orthorhombic TaAuH (Pmn21, #31) / ML-DFT-r2SCAN / Debye temperature of the mean phonon frequency: 765 K
monoclinic Ca2PrSbO6 (P21/c, #14) / ML-DFT-r2SCAN / Debye temperature of the mean phonon frequency: 618 K
cubic Ba3Zn5In2O11 (F-43m, #216) / ML-DFT-r2SCAN / Debye temperature of the mean phonon frequency: 537 K
monoclinic Ba(SCN)2 (C2/c, #15) / ML-DFT-r2SCAN / Debye temperature of the mean phonon frequency: 852 K